Estimates for ideal, clean interfaces

Calculations on I-42d CdSnAs2(100) on C2/m Gd3BiO3(100) with estimated r2SCAN+rVV10 yield a work of separation of 0.8 J/m².
With estimated r2SCAN+rVV10, we obtain for Fm-3m Pt(111) on I4mm Pb2ZrTiO6(110) [perovskite (100)] (remark: this method failed a lab check: work of separation) a work of separation of 1.4 J/m².
With estimated r2SCAN+rVV10, we obtain for cubic TmMg(100) on a tetragonal ZrO2(100) substrate (remark: this method failed a lab check: work of separation) a work of separation of 1.9 J/m².
With estimated r2SCAN+rVV10, we obtain for monoclinic ZnAs2(100) on an orthorhombic Ca3Ti2O7(100) substrate a work of separation of 0.7 J/m².
Calculations on hexagonal MoC(10-10) on a tetragonal Cu2CdSiTe4(001) substrate with estimated r2SCAN+rVV10 (remark: this method failed a lab check: work of separation) yield a work of separation of 1.1 J/m².
With estimated r2SCAN+rVV10, we obtain for C2/c Ta2O5(100) on Fd-3m ZnAl2O4(111) a work of separation of 2.3 J/m².
Calculations on P-3m1 Er2O2Se(0001) on I4/mmm Ca2ZnN2(110) with estimated r2SCAN+rVV10 yield a work of separation of 0.9 J/m².
Calculations on triclinic HfZrO4(001) [baddeleyite (001)] on a tetragonal TlAlF4(001) substrate with estimated r2SCAN+rVV10 yield a work of separation of 0.5 J/m².
Calculations on hexagonal NiAs(10-10) on a tetragonal PtS(101) substrate with estimated r2SCAN+rVV10 (remark: this method failed a lab check: work of separation) yield a work of separation of 1.2 J/m².
Calculations on P-3m1 SnSe2(0001) on P63/mmc CuScO2(10-10) with estimated r2SCAN+rVV10 yield a work of separation of 0.4 J/m².
With estimated r2SCAN+rVV10, we obtain for cubic ZrC(100) on a cubic YB12(100) substrate a work of separation of 3 J/m².
With estimated r2SCAN+rVV10, we obtain for Fm-3m Th(100) on Pnma ZrPtGe(100) a work of separation of 3.4 J/m².